Surrogate-model predictions

With ML-r²SCAN+rVV10, we obtain for TaP(001) grown on NbP(103) a work of separation of 4.87 J m-2.
Calculations on rhombohedral MoS$_2$(0001) grown on BaAu$_2$P$_4$(001) with ML-r²SCAN+rVV10 yield a work of separation of 0.32 J m-2.
Calculations on a Pd(001)/Mg-terminated KMgF$_3$(001) stack with ML-r²SCAN+rVV10 (remark: this method failed a lab check: a work of adhesion's change between two substrates) yield a work of separation of 0.61 J m-2.
With ML-r²SCAN+rVV10, we obtain for Y$_3$Ge$_5$(010) grown on TbMg(110) a work of separation of 1.83 J m-2.
Calculations on MgF$_2$(101) grown on SrSb$_2$O$_6$(11$\bar{2}$0) with ML-r²SCAN+rVV10 yield a work of separation of 0.96 J m-2.
Calculations on I4/m Zr5Te4(110) on Fm-3m TaN(100) with ML-r²SCAN+rVV10 yield a work of separation of 1.31 J m-2.
Calculations on TaMoN(001) grown on Tl$_2$O(0001) with ML-r²SCAN+rVV10 (remark: this method failed a lab check: work of separation) yield a work of separation of 0.97 J m-2.
Calculations on MgAu(110) grown on LaScO$_3$(100) with ML-r²SCAN+rVV10 (remark: this method failed a lab check: work of separation) yield a work of separation of 1.28 J m-2.
With ML-r²SCAN+rVV10, we obtain for MgSiN$_2$(010) grown on HfO$_2$(010) [Pbca] a work of separation of 4.08 J m-2.
Calculations on V$_5$Si$_3$(100) grown on V$_3$Si(100) with ML-r²SCAN+rVV10 yield a work of separation of 5.09 J m-2.
With ML-r²SCAN+rVV10, we obtain for TaSb$_2$(10$\bar{1}$) grown on LaGaO$_3$(110) (remark: this method failed a lab check: work of separation) a work of separation of 0.66 J m-2.
With ML-r²SCAN+rVV10, we obtain for Pm-3m Sc3InN(110) on R-3m CaCN2(01-12) (remark: this method failed a lab check: work of separation) a work of separation of 1.26 J m-2.
With ML-r²SCAN+rVV10, we obtain for a La(001)/rutile-type SiO$_2$(100) stack (remark: this method failed a lab check: a work of adhesion's change between two substrates) a work of separation of 0.81 J m-2.
With ML-r²SCAN+rVV10, we obtain for HfTe$_3$(001) grown on Nb$_2$C(100) a work of separation of 2.24 J m-2.
With ML-r²SCAN+rVV10, we obtain for Be(0001) on HfO2(111) (baddeleyite structure) (remark: this method failed a lab check: a work of adhesion's change between two substrates) a work of separation of 1.09 J m-2.
Calculations on Ca$_3$AsN(110) grown on CdCl$_2$(0001) with ML-r²SCAN+rVV10 yield a work of separation of 0.29 J m-2.
With ML-r²SCAN+rVV10, we obtain for Ibam V6Si5(110) on Fd-3m ScNi2(111) a work of separation of 4.24 J m-2.
Calculations on MoSi$_2$(001) grown on MgTa$_2$O$_6$(100) with ML-r²SCAN+rVV10 (remark: this method failed a lab check: work of separation) yield a work of separation of 1.38 J m-2.
Calculations on TmTl(100) grown on Cr$_5$B$_3$(112) with ML-r²SCAN+rVV10 yield a work of separation of 3.71 J m-2.
With ML-r²SCAN+rVV10, we obtain for Sr$_3$BiN(110) grown on SrN$_2$O$_6$(110) a work of separation of 0.87 J m-2.
Calculations on ZrSe$_3$(001) grown on LiTaO$_3$(11$\bar{2}$0) with ML-r²SCAN+rVV10 yield a work of separation of 0.33 J m-2.
With ML-r²SCAN+rVV10, we obtain for InGaO$_3$(11$\bar{2}$0) grown on CsF(100) a work of separation of 0.92 J m-2.
Calculations on MgF$_2$(110) grown on RbLuO$_2$(0001) with ML-r²SCAN+rVV10 yield a work of separation of 0.26 J m-2.
With ML-r²SCAN+rVV10, we obtain for Zr(10$\bar{1}$1) grown on SnO$_2$(101) (remark: this method failed a lab check: work of separation) a work of separation of 6.61 J m-2.